Surrogate-model predictions

formula; case; functional; remark; transition level for -1/-2 relative to the VBM [eV]
cubic BN; Na occupying one B site and substitutional Zn on the B site side by side; surrogate HSE06; shallow levels aren't counted; 2.31